Compound; Theory; Ec − EF at the interface [eV]
Pd (111)/4H-type SiC (10−10); ML-r²SCAN+rVV10 with HSE06 band edges; 1.90